Properties predicted by machine learning for known or invented materials

Within ML-r2SCAN, ZrZn7Sn2 (R3c) is found to have an imaginary dielectric function ε2 (interband only) at 0.5 eV of 83.

Ca2La2Ti6Sn14Ir (P321) was studied in ML-r2SCAN, where its imaginary dielectric function ε2 (interband only) at 0.5 eV equals 62.

Within ML-r2SCAN, HfZr7Ge2C4 (C2/m) is found to have an imaginary dielectric function ε2 (interband only) at 0.5 eV of 44.8.

SrRh3As (I4mm) was studied in ML-r2SCAN, where its imaginary dielectric function ε2 (interband only) at 0.5 eV equals 51.

Within ML-r2SCAN, Sr4GeC2Bi (P-6m2) is found to have an imaginary dielectric function ε2 (interband only) at 0.5 eV of 7.7.

Within ML-r2SCAN, Y4Ir7Si6 (Im-3m) is found to have an imaginary dielectric function ε2 (interband only) at 0.5 eV of 23.8.

Within ML-r2SCAN, Sr2Co3Cu4 (Cmce) is found to have an imaginary dielectric function ε2 (interband only) at 0.5 eV of 59.

Within ML-r2SCAN, Sc8RhZn2 (C2/m) is found to have an imaginary dielectric function ε2 (interband only) at 0.5 eV of 55.

Sr4Ni3Ga (Pmm2) was studied in ML-r2SCAN, where its imaginary dielectric function ε2 (interband only) at 0.5 eV equals 46.

Within ML-r2SCAN, CaLaAgZn (F-43m) is found to have an imaginary dielectric function ε2 (interband only) at 0.5 eV of 76.

Within ML-r2SCAN, MgGeFe4 (F-43m) is found to have an imaginary dielectric function ε2 (interband only) at 0.5 eV of 62.

LaGa3Fe3Ni6 (P4mm) was studied in ML-r2SCAN, where its imaginary dielectric function ε2 (interband only) at 0.5 eV equals 78.